# Values estimated by a neural network for materials that may not exist (not calculations)

ThHf3O4Ge4 [P-43m], neutral Hf vacancy, Hf-rich
functional: ML-DFT-r2SCAN
formation energy: 2.36 eV

Na₂LaUAgPb₂O₉ [P1̄], neutral O monovacancy (V_{O}), O-rich
functional: ML-r²SCAN+rVV10
formation energy: 1.93 eV

HfFe₄As₄ [P3̄m1], neutral As monovacancy (V_{As}), As-rich
functional: ML-r²SCAN+rVV10
formation energy: 2.44 eV

SrO3 [Aea2], neutral O vacancy, O-rich
functional: ML-DFT-r2SCAN
formation energy: 0.35 eV

La₂NiMnO₆ [C2/m], neutral O monovacancy (V_{O}), O-rich
functional: ML-r²SCAN+U
formation energy: 3.91 eV

orthorhombic PdSn, neutral Sn monovacancy (V_{Sn}), Sn-rich
functional: ML-DFT-r2SCAN
formation energy: 1.73 eV

Cu₂PtRuO₅ [P2/m], neutral O monovacancy (V_{O}), O-rich
functional: ML-DFT-r2SCAN
formation energy: 2.92 eV

In₃AsO₇ [C222₁], neutral As monovacancy (V_{As}), As-rich
functional: ML-r²SCAN+U
formation energy: 9.94 eV

Ca₅O₉ [P1̄], neutral O monovacancy (V_{O}), O-rich
functional: ML-DFT-r2SCAN
formation energy: 0.49 eV

Co₂B [I4/mcm], neutral Co monovacancy (V_{Co}), Co-rich
functional: ML-DFT-r2SCAN
formation energy: 1.70 eV

BiPt₂O₄ [I4₁/a], neutral O monovacancy (V_{O}), O-rich
functional: ML-DFT-r2SCAN
formation energy: 2.35 eV

C20H20S2 [P-1], neutral S vacancy, S-rich
functional: ML-r²SCAN+rVV10
formation energy: 1.09 eV

CdTlPS [R3m], neutral Cd monovacancy (V_{Cd}), Cd-rich
functional: ML-r²SCAN+rVV10
formation energy: 2.70 eV

SnSi5 [P-3m1], neutral Sn vacancy, Sn-rich
functional: ML-DFT-r2SCAN
formation energy: 2.56 eV

Y₂LaFeO₆ [P2₁/c], neutral O monovacancy (V_{O}), O-rich
functional: ML-DFT-r2SCAN
formation energy: 4.99 eV

PtPdNb [P6̄2m], neutral Pd monovacancy (V_{Pd}), Pd-rich
functional: ML-DFT-r2SCAN
formation energy: 1.87 eV

Sr₃Sc(BO₃)₃ [R3̄], neutral Sr monovacancy (V_{Sr}), Sr-rich
functional: ML-DFT-r2SCAN
formation energy: 10.22 eV

Mn₇Ti₂₂TaW₃N₃₃ [P1], neutral N monovacancy (V_{N}), N-rich
functional: ML-DFT-r2SCAN
formation energy: 0.56 eV

TiRhZnIn [F4̄3m], neutral Rh monovacancy (V_{Rh}), Rh-rich
functional: ML-DFT-r2SCAN
formation energy: 2.01 eV

DyMgSn [I4/mmm], neutral Sn monovacancy (V_{Sn}), Sn-rich
functional: ML-DFT-r2SCAN
formation energy: 3.00 eV

YBS3O12 [C2/c], neutral Y vacancy, Y-rich
functional: ML-r²SCAN+U
formation energy: 16.34 eV

Nd₅Cr₄Ni₁₂ [C2/m], neutral Ni monovacancy (V_{Ni}), Ni-rich
functional: ML-DFT-r2SCAN
formation energy: 0.95 eV

SrLa₃Ni₂O₈ [Amm2], neutral O monovacancy (V_{O}), O-rich
functional: ML-r²SCAN+U
formation energy: 2.33 eV

Mg4GdO(BO3)3 [Cm], neutral Gd vacancy, Gd-rich
functional: ML-DFT-r2SCAN
formation energy: 14.41 eV

K₂RuO₄ [Pnma], neutral Ru monovacancy (V_{Ru}), Ru-rich
functional: ML-DFT-r2SCAN
formation energy: 5.25 eV

LiInGaAsS₂ [Imm2], neutral S monovacancy (V_{S}), S-rich
functional: ML-r²SCAN+rVV10
formation energy: 2.77 eV

BaBeSiO4 [Cm], neutral O vacancy, O-rich
functional: ML-DFT-r2SCAN
formation energy: 5.97 eV

Li₄Cu₃Mg₃Te₂O₁₆ [R32], neutral O monovacancy (V_{O}), O-rich
functional: ML-DFT-r2SCAN
formation energy: 0.42 eV

Zr4CuSi4 [C2/m], neutral Zr vacancy, Zr-rich
functional: ML-DFT-r2SCAN
formation energy: 3.97 eV

NaPtAsS₂ [Pca2₁], neutral S monovacancy (V_{S}), S-rich
functional: ML-DFT-r2SCAN
formation energy: 1.93 eV

Na₃Sc₃TiS₈ [R3̄m], neutral S monovacancy (V_{S}), S-rich
functional: ML-r²SCAN+rVV10
formation energy: 3.69 eV

Nb₄Cr₄CH₃ [R3̄m], neutral C monovacancy (V_{C}), C-rich
functional: ML-DFT-r2SCAN
formation energy: 2.28 eV